* La-Ni-Zn compound LaNiZn (P-62m, No. 189): ML-r2SCAN intensity reflection coefficient at 450 nm 56.8 %
* Pd-Rh-Cu compound PdRh3Cu2 (P6/mmm, No. 191): ML-r2SCAN intensity reflection coefficient at 450 nm 69.2 %
* Sc-Al-Zn compound Sc2Al3Zn3 (Pm, No. 6): ML-r2SCAN intensity reflection coefficient at 450 nm 55.8 %
* Y-Sc-Ga-In compound YScGa2In4 (Amm2, No. 38): ML-r2SCAN intensity reflection coefficient at 450 nm 65.4 %
* nickel zinc tin silicide Ni4Zn2SnSi (P4/mmm, No. 123): ML-r2SCAN intensity reflection coefficient at 450 nm 40.1 %
* Mg-Ag-In compound Mg2Ag4In5 (P4/mmm, No. 123): ML-r2SCAN intensity reflection coefficient at 450 nm 82.2 %
* Ca-Y-Ni compound CaY2Ni9 (R-3m, No. 166): ML-r2SCAN intensity reflection coefficient at 450 nm 55.0 %
* Ag4GeSc3Te8 (R-3m, No. 166): ML-r2SCAN+rVV10 intensity reflection coefficient at 450 nm 44.4 %
* Ta-Co compound Ta4Co3 (P6/mmm, No. 191): ML-r2SCAN intensity reflection coefficient at 450 nm 58.5 %
* Sr-Ir-In-Rh compound Sr2IrInRh (P1, No. 1): ML-r2SCAN intensity reflection coefficient at 450 nm 47.4 %
* holmium iridium sulfide Ho4IrS3 (Cmmm, No. 65): ML-r2SCAN+rVV10 intensity reflection coefficient at 450 nm 32.7 %
* platinum palladium arsenide Pt2Pd4As3 (Amm2, No. 38): ML-r2SCAN intensity reflection coefficient at 450 nm 49.0 %
* Ru-Sn-Pt compound RuSn5Pt6 (Immm, No. 71): ML-r2SCAN intensity reflection coefficient at 450 nm 53.4 %
* TiGaNi4SnAu (P-6m2): ML-r2SCAN intensity reflection coefficient at 450 nm 52.3 %
* Pd-Pt-Ga compound Pd8Pt2Ga (C2/m, No. 12): ML-r2SCAN intensity reflection coefficient at 450 nm 64.2 %
* PtSb2Ga8 (P4/mmm, No. 123): ML-r2SCAN intensity reflection coefficient at 450 nm 73.1 %